# Predictions of a model fitted to DFT for known or invented materials (not first-principles results)

With an ML model of a dielectric-dependent hybrid + spin-orbit coupling, we obtain for the K0.5Na0.5Ta0.25Nb0.75O3/BaZr0.5Sn0.5O3 interface, strained to BaHf0.25Ti0.75O3 (001) (remark: this method failed a lab check) a valence band offset ΔEv (positive if lower in BaZr0.5Sn0.5O3) of 0.57 eV. Calculations on La2SnO2 in I4/mmm with ML-HSE06 yield a predicted bandgap of 0.00 eV. With ML-PBEsol, we obtain for Tc8BC in P-6m2 a ΔHf of -0.10 eV atom⁻¹. Calculations on a neutral Ga vacancy in Zn4Ga6Sn5S20 in Imma (Ga-rich) with ML-r²SCAN+rVV10 yield a defect formation enthalpy ΔHf of 1.05 eV. Calculations on C4H8CrO5 in C2/c with ML-r²SCANh yield a high-frequency dielectric constant of 2.46. Calculations on the (110) surface of LaSb in Fm-3m with ML-r²SCAN+rVV10 yield a specific surface energy of 0.97 J m⁻². With ML-r²SCAN+rVV10, we obtain for non-crystalline 39.9La2O3·28TiO2·19.6ZrO2·12.6SrO (remark: a learned potential made the glass) a gravimetric density of 5.61 g/cm³. Calculations on YAu2ZnAl in I-4m2 with ML-r2SCAN yield a predicted bandgap of 0.00 eV.